Surrogate-model predictions

[estimated r2SCAN+rVV10] F-43m GaAs(100) on Pnma GeSe(001): work of separation = 0.74 J/m²
[estimated r2SCAN+rVV10] Cmc21 Ge2ON2(110) on P41212 SiO2(101): work of separation = 2.46 J/m²
[estimated r2SCAN+rVV10] LaGa2(0001)/Ta(110) junction: work of separation = 3.69 J/m²
[estimated r2SCAN+rVV10] Hf(0001)/hexagonal CuAlO2(10-10) junction (remark: this method failed a lab check: work of separation): work of separation = 2.71 J/m²
[estimated r2SCAN+rVV10] Ca3VN3(010)/rhombohedral Ga2O3(0001) junction: work of separation = 2.41 J/m²
[estimated r2SCAN+rVV10] Ti2InN(0001)/Cu3Al(021) junction: work of separation = 4.11 J/m²
[estimated r2SCAN+rVV10] As2Te3(001)/YFeO3(100) junction: work of separation = 0.61 J/m²
[estimated r2SCAN+rVV10] HoTe(100)/CuSe2(101) junction: work of separation = 1.36 J/m²
[estimated r2SCAN+rVV10] La(001)/PtSi(011) stack (remark: this method has passed no lab check, and failed one on pairs that react): work of separation = 3.1 J/m²
[estimated r2SCAN+rVV10] HfW2(111)/LaRh2(111) junction: work of separation = 5.05 J/m²
[estimated r2SCAN+rVV10] Pm-3m HoTl(111) on F-43m AlSb(110) (remark: this method failed a lab check: work of separation): work of separation = 1.48 J/m²
[estimated r2SCAN+rVV10] Ir(001)/WSi2(110) stack (remark: this method has passed no lab check, and failed one on pairs that react): work of separation = 5.44 J/m²
[estimated r2SCAN+rVV10] PdGe(101)/TiSi2(010) (Cmcm) junction: work of separation = 2.74 J/m²
[estimated r2SCAN+rVV10] TiAl(001)/Ni2Si(101) junction: work of separation = 4.57 J/m²
[estimated r2SCAN+rVV10] TiAl(101) on MgF2(100) (rutile structure) (remark: this method failed a lab check: a work of adhesion's change between two substrates): work of separation = 0.5 J/m²
[estimated r2SCAN+rVV10] TmMg(100)/TaB(111) junction: work of separation = 3.4 J/m²
[estimated r2SCAN+rVV10] NdCd(110)/Sr3V2O8(01-12) junction (remark: this method failed a lab check: work of separation): work of separation = 1.54 J/m²
[estimated r2SCAN+rVV10] Pm-3m CoGa(111) on R-3m RbHoSe2(0001) (remark: this method failed a lab check: work of separation): work of separation = 0.49 J/m²
[estimated r2SCAN+rVV10] TiN(001) on LaInO3(100) (orthorhombic perovskite structure) (remark: this method failed a lab check: a work of adhesion's change between two substrates): work of separation = 1.95 J/m²
[estimated r2SCAN+rVV10] I4/mmm SrO2(001) on Cmcm AgCuS(010): work of separation = 0.27 J/m²
[estimated r2SCAN+rVV10] FeRh(100)/Ga(111) junction: work of separation = 3.33 J/m²
[estimated r2SCAN+rVV10] Pm-3m ScPt3(111) on Fm-3m Li2O(111) (remark: this method failed a lab check: work of separation): work of separation = 1.25 J/m²
[estimated r2SCAN+rVV10] NbC(100)/LuPd(110) junction: work of separation = 2.21 J/m²
[estimated r2SCAN+rVV10] Sb(0001)/LaGa2(0001) junction: work of separation = 1.84 J/m²
[estimated r2SCAN+rVV10] NbPd3(101)/NbB2(11-20) junction: work of separation = 4.35 J/m²
[estimated r2SCAN+rVV10] ErSb(100)/Cu2CdSnTe4(101) junction (remark: this method failed a lab check: work of separation): work of separation = 0.75 J/m²
[estimated r2SCAN+rVV10] Sr2Ru3O10(10-1)/CuS2(100) junction: work of separation = 1.07 J/m²
[estimated r2SCAN+rVV10] I-42d SiO2(101) on P3121 GaPO4(0001): work of separation = 2.92 J/m²
[estimated r2SCAN+rVV10] P63/mmc Na3As(0001) on P-3m1 MgAl2C2(0001): work of separation = 0.56 J/m²
[estimated r2SCAN+rVV10] P6/mmm ThNi2(10-11) on R-3 MgTiO3(01-12) (remark: this method failed a lab check: work of separation): work of separation = 1.87 J/m²
[estimated r2SCAN+rVV10] ThRh3(100)/Ba3In2O6(001) junction (remark: this method failed a lab check: work of separation): work of separation = 2.03 J/m²
[estimated r2SCAN+rVV10] PtIn2(111)/ThRh3(111) junction: work of separation = 2.4 J/m²